Estimates for ideal, clean interfaces

compound & method & remark & work of separation [J/m²] \\
\hline
Pmmm KAuO2(010) on Pbcm CaNb2O4(100) & ML-estimated r2SCAN+rVV10 & - & 1.8 \\
monoclinic Zn3Mo2O9(001)/trigonal lanthanum oxide (0001) junction & ML-estimated r2SCAN+rVV10 & - & 1.3 \\
orthorhombic Pt3Ge2(100)/orthorhombic yttrium fluoride (101) junction & ML-estimated r2SCAN+rVV10 & this method failed a lab check: work of separation & 0.5 \\
Pm-3m NbRh3(100) on Pbam Ru5Si3(010) & ML-estimated r2SCAN+rVV10 & - & 4.9 \\
Fm-3m Al(111) on I41/amd Sn(101) & ML-estimated r2SCAN+rVV10 & - & 1.3 \\
gold(001)/TiAl-terminated Ti3AlN(001) stack & ML-estimated r2SCAN+rVV10 & this method has passed no lab check, and failed one on pairs that react & 3.2 \\
orthorhombic Ru2Si(010)/cubic LaRh2(100) junction & ML-estimated r2SCAN+rVV10 & - & 3.5 \\
P-6m2 TaN(11-20) on Pmn21 Cu2CdSiSe4(010) & ML-estimated r2SCAN+rVV10 & this method failed a lab check: work of separation & 1.6 \\
Pm-3m PrMg(100) on P4/mmm NbIr(101) & ML-estimated r2SCAN+rVV10 & - & 3 \\
tantalum(110)/BaO-terminated barium stannate (001) stack & ML-estimated r2SCAN+rVV10 & this method failed a lab check: a work of adhesion's change between two substrates & 1.3 \\
ε-Cu15Si4(110)/cubic thorium dioxide (110) junction & ML-estimated r2SCAN+rVV10 & this method failed a lab check: work of separation & 1.2 \\
tetragonal pentamolybdenum trisilicide (110)/cubic LaMg(110) junction & ML-estimated r2SCAN+rVV10 & - & 2.7 \\